Surrogate-model predictions for possibly hypothetical materials.

1. Cs₂As₃ (space group Fmmm, orthorhombic): ML-r2SCAN+rVV10 static dielectric constant 7.7
2. Ni3Ge on AlGaN2(0001): ML-r2SCAN with HSE06 band edges (remark: this method failed a lab check) electron barrier 2.04 eV
3. 1L WSSe (S side down) in contact with zinc(0001): ML-r2SCAN+rVV10 with HSE06 band edges (remark: this method failed a lab check) electron barrier 0.37 eV
4. Rh2Ga2Sn (space group P-3m1): ML-r²SCAN shear modulus 52 GPa
5. molybdenum(100) [Im3̄m] deposited on lead titanate (110) [Pm3̄m]: ML-r2SCAN+rVV10 (remark: this method failed a lab check) work of separation 2.55 J/m²
6. lead zirconate/Na₀.₅K₀.₅SbO₃ heterostructure on a (001) PbSnO₃ substrate: an ML model of a dielectric-dependent hybrid+SOC (remark: this method failed a lab check) electron barrier from the first layer into the second -2.81 eV
7. magnesium hydride (100) [P4₂/mnm]/CdMgTe₂(112) [P4̄m2] [zincblende (110)] heterojunction: ML-r2SCAN+rVV10 with HSE06 band edges valence offset (film less substrate) -1.92 eV
8. (100) CuInSnAs₄ surface (space group I4̄, tetragonal), from the bulk band edges: ML-r²SCAN ionization energy 4.88 eV
9. Ga₂GeO₅ (space group C2/m, monoclinic): ML-r²SCAN (remark: without LO-TO splitting) highest zone-center phonon 866 cm⁻¹
10. SrMg(110) [Pm3̄m] deposited on rhodium(111) [Fm3̄m]: ML-r2SCAN+rVV10 (remark: this method failed a lab check) work of separation 3.04 J/m²
11. (100) Fe₄Ta₂O₉ surface (space group C2, monoclinic): ML-r2SCAN+rVV10 ionization energy 3.81 eV
12. Zn₂InO₂N (space group Cmc2₁, orthorhombic): ML-HSE electronic permittivity 4.82
13. (210) GaIrSb surface (space group Pnma, orthorhombic): ML-r²SCAN work function 4.60 eV
14. Sr₄NiO₆ (space group R3̄c, rhombohedral): ML-r2SCAN+U predicted band gap 1.70 eV
15. Ni₂Nb₂O₇ (space group P2₁/c, monoclinic): ML-r2SCAN+U shear modulus 73 GPa
16. germanium/Ge₀.₈₇₅Si₀.₁₂₅ heterostructure on a (110) GaAs substrate: ML-HSE06+SOC (remark: this method failed a lab check) electron barrier from the first layer into the second -0.01 eV